The following values are all machine-learning estimates of the named functional's results, rather than calculations or measurements. Some random noise has been added.

If ML-r2SCAN+rVV10 is used for the Ni(111)/AlF3(11-20) junction incorporating 11.6 atoms/nm² of B (remark: this method failed a lab check: a work of adhesion's change between two substrates), the resulting work of separation is about 0.16 J m⁻².
In ML-r2SCAN+rVV10, the relaxed work of separation (impurity left on the energetically preferred surface) associated with Rh(001) bonded to ZnGa2O4(001) with H impurities at 2.9e14 cm⁻² in between (remark: this method failed a lab check: a work of adhesion's change between two substrates) is 1.4 J m⁻².
Turning to Se on the Si sublattice at the interface of Si(100) with an overlayer of TiGa3 (remark: an idealized interface), the ML-r²SCAN energy of segregation (dopant at the optimal interface site minus dopant in the semiconductor) amounts to about -1.93 eV.
Within ML-r2SCAN+rVV10, the work of separation (relaxed separated slabs minus the joined interface, per unit area, with the impurity on its preferred side) for the NiAl(110)/TiO2-terminated SrTiO3(001) interface after the addition of 11.0 atoms/nm² of S (remark: this method failed a lab check: a work of adhesion's change between two substrates) comes to about 0.2 J m⁻².
Our ML-HSE estimate of the binding energy (positive if they attract) (between neutral defects) for the platinum-nitrogen pair (Pt_i–N_O) in hexagonal lanthanum(III) oxide (P-3m1) is about 3.38 eV.
System: a single S interstitial at the Y2Au/SiGe(100) interface (remark: an idealized interface); functional: ML-r²SCAN; segregation energy (negative when the best interface site is more stable than a site inside the semiconductor): about -6.52 eV.
The ML-HSE value of the stepwise interstitial binding energy for the defect in Si made by adding W at an interstitial site to the vacancy-centred Mg2V cluster (remark: all defects neutral) is about 2.7 eV.
In this work, the impurity-modified work of separation for Ta-terminated ε-TaN-type TaN(0001) coated with Ni(111), with 12.9 atoms of O per square nanometre at the boundary (remark: this method has passed no lab check, and failed one on pairs that react) at the ML-r2SCAN+rVV10 level is 1.02 J m⁻².
Method: ML-r²SCAN; property: interfacial work of separation; structure: Ta-terminated TaB2(0001) covered first with 2/3 ML of H and then with Ag(111) (remark: not checked against measurements); value: 1.64 J m⁻².
The short answer is that the ML-r²SCAN minimum segregation energy (interface minus semiconductor interior, at the most favourable site) for interstitial Zn in the interfacial region of ScB2/SiGe(100) (remark: an idealized interface) is -1.8 eV.
The ML-HSE prediction for the binding energy (positive if they attract) (between neutral defects) of a Ru–F defect pair ($\mathrm{Ru_{i}}$–$\mathrm{F_{Ge}}$) in germanium (Ge) is 2.08 eV.
For a film of Y(0001) on MoB(112) with 6.1e14 atoms/cm² of F at the interface (remark: this method has passed no lab check, and failed one on pairs that react), the work of adhesion (energy per area to part the interface into relaxed surfaces, leaving the impurity where the energy is lower) at the ML-r2SCAN+rVV10 level of theory is 3.33 J m⁻².
For a defect pair in monolayer MoSe2 with an added Zr atom on top of the layer next to Li occupying one Mo site, the defect-pair binding energy (all species neutral, positive for attraction) expected from ML-HSE is about 5.2 eV.
For the dopant-decorated vacancy STeV in diamond-cubic Ge (Fd-3m), the ML-HSE total binding energy (fully separated minus clustered, neutral charge states throughout) is 4.5 eV.
Q: What is the ML-HSE binding energy E_b (neutral pair from neutral constituents, positive = bound) for a pair made of N replacing O and a Na interstitial defect in rutile TiO2 (P42/mnm, No. 136)? A: 2.3 eV.
